Surrogate-model predictions for materials that may not exist (not first-principles results).

ML-r²SCAN run on AgSm2CuO2Te2 in P-4m2 finished: energy offset between the first and second valence bands = 0.007 eV
ML-r2SCAN+rVV10 run on Sr2Ta6MnPdW4 in P63/mmc finished: calculated density = 13.0 g/cm3
ML-r2SCAN+rVV10 run on Sb(0001) on NaF(110) (rock salt structure) (remark: this method failed a lab check) finished: equilibrium contact angle = 101 degrees
ML-r2SCAN + spin-orbit coupling run on C6H6N4O2 in P-1 finished: valence-band linear Rashba/Dresselhaus spin-splitting coefficient = 0.0000 eV Å